Crystal	Symmetry	Case	Theory	Remark	Result
cubic Sr3SnO(111) on top of orthorhombic BaSiO3(001)	-	-	ML-r2SCAN+rVV10	-	interface dipole Δ 1.91 eV
AuGaTiO5	P21	-	ML-r2SCAN	-	predicted minimum direct energy gap 1.88 eV
FeGaO2	P63/mmc	antisite gallium on the iron sublattice	ML-HSE06	further charges may be stable	trap depth Ec − Et (1-/0) 0.36 eV
MgPdZnAl	Pmmm	-	ML-r2SCAN	-	DOS at EF 0.249 per eV per atom
MgZrIn6Ni2	R-3m	-	ML-r2SCAN	-	450 nm reflectance 60.7 %
Fe4Ir3Ga	P-6m2	-	ML-r2SCAN	-	450 nm reflectance 59.2 %
P63/mmc Mg(0001) on P42/mnm RuO2(100), fit 4	-	-	ML-r2SCAN+rVV10	-	work function of Mg minus that of RuO2 -2.00 eV
Ba4Mn5Bi3As3O22	P21/c	absolute temperature 300 K	ML-r2SCAN+U	-	median τph (heat carriers) 6.0 ps